According to ML-r²SCAN, orthorhombic Sc$_{8}$AlZn$_{16}$Ga$_{10}$ [Cmcm] has an ε$_{2}$^inter(0.5 eV) of 58. According to ML-r²SCAN, La2PtS [Cmcm] has an ε$_{2}$^inter(0.5 eV) of 49. According to ML-r²SCAN, Sc2NiAuGe [P4/nmm] has an ε$_{2}$^inter(0.5 eV) of 49. According to ML-r²SCAN, orthorhombic Ni$_{6}$RuZn$_{2}$ [Amm2] has an ε$_{2}$^inter(0.5 eV) of 118. According to ML-r²SCAN, cubic Sr$_{2}$GaTiO$_{6}$ [Fm$\bar{3}$m] has an ε$_{2}$^inter(0.5 eV) of 6.4. According to ML-r²SCAN+rVV10, hexagonal SbNi$_{2}$Te$_{2}$ [P6$_{3}$/mmc] has an ε$_{2}$^inter(0.5 eV) of 54. According to ML-r²SCAN, CaLa4Fe [P21/m] has an ε$_{2}$^inter(0.5 eV) of 82. At the ML-r²SCAN level, monoclinic SrCaAgIn [P2$_{1}$/m] shows an ε$_{2}$^inter(0.5 eV) of 68. At the ML-r²SCAN level, rhombohedral Ba$_{3}$La$_{2}$Mg$_{20}$P$_{4}$Rh$_{2}$ [R$\bar{3}$m] shows an ε$_{2}$^inter(0.5 eV) of 67. At the ML-r²SCAN level, hexagonal Y$_{3}$Cu$_{4}$Ge$_{2}$ [P$\bar{6}$2m] shows an ε$_{2}$^inter(0.5 eV) of 28.8. At the ML-r²SCAN level, orthorhombic BaLaAu$_{2}$ [Pmn2$_{1}$] shows an ε$_{2}$^inter(0.5 eV) of 65. According to ML-r²SCAN, tetragonal Cr$_{4}$CoSi [P4/mcc] has an ε$_{2}$^inter(0.5 eV) of 52.